A fitted model's guesses for known or invented materials:

[ML-r2SCAN with HSE06 band edges] IrSi–diamond(001) interface (remark: this method failed a lab check): n-type barrier height = 4.78 eV
[ML-r2SCAN meta-GGA] tetragonal Cr2N6Sr3(103) surface in No. 139: vacuum work function = 3.19 eV
[ML-BEEF-vdW, on RPBE's structures] cubic CaIr7(110) surface in No. 225: BEEF-vdW hydrogen adsorption energy E_ads = -0.65 eV
[ML-HSE06 with spin–orbit coupling] ZnO/InxGa1−xN (x = 0.1875) heterojunction, pseudomorphic on ZnO(0001) (remark: this method failed a lab check): band offset CBM(In0.1875Ga0.8125N) − CBM(ZnO) = -0.19 eV
[ML-r2SCAN+rVV10] rhombohedral HRhS2 in No. 160: m_h* = 1.29 m_e
[ML-r2SCAN with HSE06 band edges] chalcopyrite AlGaP2, C incorporated on the P sublattice (remark: further charges may be stable): (1−/0) thermodynamic transition level above the valence band edge = 0.05 eV
[ML-r2SCAN+rVV10] hexagonal LaPd2(21-31) surface in No. 189: vacuum work function = 3.28 eV
[ML-r2SCAN meta-GGA] BeCu–Ga2AsSb(001) interface: energy per unit interface area = 1.19 J m⁻²
[ML-r2SCAN meta-GGA] Au, Ca in dilute solid solution: impurity solution energy relative to its pure element = -2.10 eV
[ML-r2SCAN meta-GGA] SrMgZnN2 in I4mm: predicted band-gap energy = 1.15 eV
[ML-r2SCAN+rVV10] Ag(111) deposited on B-terminated aluminium diboride-structured ZrB2(0001) (remark: this method failed a lab check): W_sep = 2.94 J m⁻²
[ML-r2SCAN meta-GGA] cubic BaTa in No. 221: electron-phonon resistivity at 300 K = 53 uOhm cm